{"compound": "amorphous SiO2/HfO2 with an oxide layer of 75% Tl and 25% Sn", "method": "ML-r2SCAN", "remark": "a learned potential made the glass; this method failed a lab check; the HfO2 is largely crystalline", "gate threshold voltage shift [V]": -0.96}
{"compound": "a-SiO2/(Cs,Pr)Ox/a-HfO2 (Cs:Pr = 75:25 in the interlayer)", "method": "ML-r2SCAN", "remark": "a learned potential made the glass; this method failed a lab check; the HfO2 is largely crystalline", "gate threshold voltage shift [V]": -1.85}
{"compound": "a-SiO2/(In,P)Ox/a-HfO2 (In:P = 50:50 in the interlayer)", "method": "ML-r2SCAN", "remark": "a learned potential made the glass; this method failed a lab check; the HfO2 is largely crystalline", "gate threshold voltage shift [V]": -0.26}
{"compound": "amorphous SiO2/HfO2 interface modified by a layer of scandium oxide", "method": "ML-r2SCAN", "remark": "a learned potential made the glass; this method failed a lab check; the HfO2 is largely crystalline", "gate threshold voltage shift [V]": -0.12}
{"compound": "amorphous SiO2/HfO2 with an oxide layer of 50% Ba and 50% Ti", "method": "ML-r2SCAN", "remark": "a learned potential made the glass; this method failed a lab check; the HfO2 is largely crystalline", "gate threshold voltage shift [V]": -0.78}
{"compound": "amorphous SiO2/HfO2 with an oxide layer of 75% Yb and 25% Sr", "method": "ML-r2SCAN", "remark": "a learned potential made the glass; this method failed a lab check; the HfO2 is largely crystalline", "gate threshold voltage shift [V]": -0.53}
{"compound": "amorphous SiO2/HfO2 with an oxide layer of 50% Ca and 50% Cs", "method": "ML-r2SCAN", "remark": "a learned potential made the glass; this method failed a lab check; the HfO2 is largely crystalline", "gate threshold voltage shift [V]": -1.59}
{"compound": "amorphous SiO2/HfO2 with an oxide layer of 75% Sc and 25% Te", "method": "ML-r2SCAN", "remark": "a learned potential made the glass; this method failed a lab check; the HfO2 is largely crystalline", "gate threshold voltage shift [V]": -0.28}
{"compound": "a-SiO2/(Ge,Ra)Ox/a-HfO2 (Ge:Ra = 50:50 in the interlayer)", "method": "ML-r2SCAN", "remark": "a learned potential made the glass; this method failed a lab check; the HfO2 is largely crystalline", "gate threshold voltage shift [V]": -0.78}
{"compound": "a-SiO2/(Po,Th)Ox/a-HfO2 (Po:Th = 50:50 in the interlayer)", "method": "ML-r2SCAN", "remark": "a learned potential made the glass; this method failed a lab check; the HfO2 is largely crystalline", "gate threshold voltage shift [V]": -0.78}
{"compound": "a-SiO2/(Tb,Nd)Ox/a-HfO2 (Tb:Nd = 50:50 in the interlayer)", "method": "ML-r2SCAN", "remark": "a learned potential made the glass; this method failed a lab check; the HfO2 is largely crystalline", "gate threshold voltage shift [V]": -0.51}
{"compound": "amorphous SiO2/HfO2 with an oxide layer of 75% Yb and 25% Tl", "method": "ML-r2SCAN", "remark": "a learned potential made the glass; this method failed a lab check; the HfO2 is largely crystalline", "gate threshold voltage shift [V]": -0.49}